Estimates from a network trained on simulations for known or invented materials (not simulated directly).

At the ML-r2SCAN level, the (10$\bar{1}$4) face of Pd$_6$AuAl$_2$ [R$\bar{3}$m, rhombohedral] shows a work function Φ of 4.75 eV.
According to ML-r²SCAN+rVV10, the (100) face of PrZnSb$_2$ [P4/nmm, tetragonal] has a work function Φ of 3.97 eV.
According to ML-r2SCAN, the (0001) surface of V6CrFe [P6/mmm] has a work function Φ of 4.00 eV.
According to ML-r2SCAN, the (100) face of W$_3$Re [Pm$\bar{3}$n, cubic] has a work function Φ of 4.62 eV.
At the ML-r2SCAN level, the (100) face of iron digermanide [P4/mmm, tetragonal] shows a work function Φ of 4.52 eV.
According to ML-r2SCAN, the (001) face of W$_5$RhIr$_6$ [Immm, orthorhombic] has a work function Φ of 5.08 eV.
At the ML-r2SCAN level, the (103) surface of La3Mn2Sb [Immm] shows a work function Φ of 2.99 eV.
According to ML-r2SCAN, the (001) surface of Cd3Ru2O7 [Ccce] has a work function Φ of 4.69 eV.
At the ML-r2SCAN level, the (112) face of NbIr$_5$Si [P4/mmm, tetragonal] shows a work function Φ of 5.19 eV.
At the ML-r2SCAN level, the (201) face of Mn$_2$CrSi$_6$Pd$_3$Au$_6$ [Cmmm, orthorhombic] shows a work function Φ of 4.77 eV.
At the ML-r2SCAN level, the (102) face of ScHfIr$_2$ [I4/mmm, tetragonal] shows a work function Φ of 3.76 eV.
According to ML-r2SCAN, the (10-10) surface of Ti4GaC3 [P63/mmc] has a work function Φ of 3.92 eV.